Q: What does ML-DFT-r2SCAN give for crystalline Nb3Al on amorphous ZrO2 (remark: a learned potential made the glass)?
A: The work of adhesion Wad for rigid separation is 3.10 J m-2.

Task: estimate the ML-DFT-r2SCAN result for the crystalline Zr3SiC4/a-SiO2 interface (remark: a learned potential made the glass).
Answer: work of adhesion Wad for rigid separation 1.56 J m-2

Q: What does ML-DFT-r2SCAN give for the crystalline platinum mononitride/a-HfO2 interface (remark: a learned potential made the glass)?
A: The work of adhesion Wad for rigid separation is 1.82 J m-2.

Q: What does ML-DFT-r2SCAN give for the Ca3Zn/a-HfO2 interface (remark: a learned potential made the glass)?
A: The work of adhesion Wad for rigid separation is 2.82 J m-2.

Task: estimate the ML-DFT-r2SCAN result for the PbTi/a-SiO2 interface (remark: a learned potential made the glass).
Answer: work of adhesion Wad for rigid separation 0.14 J m-2

Task: estimate the ML-DFT-r2SCAN result for the Zn3Os/a-HfO2 interface (remark: a learned potential made the glass).
Answer: work of adhesion Wad for rigid separation 1.20 J m-2

Task: estimate the ML-DFT-r2SCAN result for the Re3Pd/a-SiO2 interface (remark: a learned potential made the glass).
Answer: work of adhesion Wad for rigid separation 0.71 J m-2

Q: What does ML-DFT-r2SCAN give for the Ga3Pt/a-ZrO2 interface (remark: a learned potential made the glass)?
A: The work of adhesion Wad for rigid separation is 0.94 J m-2.